Values estimated by a neural network for known or invented materials.

H$_2$TeO$_3$ (space group #147) | ML-HSE06 | total (electronic + ionic) dielectric constant: 10.0
non-crystalline W$_{0.86}$Li$_{0.14}$O$_{2.65}$ | ML-r²SCAN (remark: a learned potential made the glass) | total dielectric constant (electronic + ionic): 11.6
ScFeN$_2$ (space group #26), diffusion of interstitial nitrogen, path: the easiest | ML-r²SCAN on a learned potential's paths | migration barrier E$_m$: 1.31 eV
Sc$_3$BiAsO (space group #11) | ML-r²SCAN | predicted bandgap: 0.00 eV
strontium stannate/potassium tantalate grown on La$_{0.5}$Bi$_{0.5}$ScO$_3$(001) | an ML model of a dielectric-dependent hybrid with spin–orbit coupling (remark: this method failed a lab check) | hole barrier from SrSnO$_3$ into KTaO$_3$: -0.50 eV
monolayer gallium telluride in contact with magnesium(0001) | ML-r²SCAN+rVV10 with HSE06 band edges (remark: this method failed a lab check) | barrier height Φ$_{Bn}$: 0.44 eV
Ta3Pd9Si4 (space group Pm), (001) surface | ML-BEEF-vdW, on RPBE's structures | E$_{ads}$ of OH (BEEF-vdW): -1.01 eV
Zr$_3$In/germanium(111) stack | ML-r²SCAN with HSE06 band edges (remark: this method failed a lab check) | barrier height Φ$_{Bn}$: 0.46 eV